Estimates, from a fitted model

material=Eu2VCoO6 (Pnma), property=ML-estimated highest phonon frequency, value=640 wavenumbers
material=(NH4)2PtI6, property=ML-estimated index n, value=2.33
material=Ba0.5Sr1.5ReO5, property=ML-estimated band gap E_g, value=1.35 eV
material=silver ruthenium oxide (AgRuO<sub>2</sub>) (R-3m), property=ML-estimated lattice constant a, value=3.136 Å
material=the Cs-La-Cr compound Cs<sub>3</sub>LaCr, property=ML-estimated ΔH_f, value=0.06 eV/atom
material=iron iodide (FeI<sub>3</sub>), property=ML-estimated static relative permittivity, value=8.5
material=titanium aluminum magnesium carbide (Ti<sub>3</sub>Al<sub>0.88</sub>Mg<sub>0.22</sub>C<sub>1.8</sub>), property=ML-estimated modulus of rigidity, value=116 GPa
material=Cs<sub>3</sub>BaFeV<sub>4</sub>O<sub>14</sub>, property=ML-estimated band gap E_g, value=1.08 eV